Machine-learning estimates, not calculations

| compound | theory | remark | work of separation W_sep [J m-2] |
|---|---|---|---|
| Ca (111)/antifluorite-structured Na2O (110) | ML-estimated r2SCAN+rVV10 | this method failed a lab check: a work of adhesion's change between two substrates | 1.1 |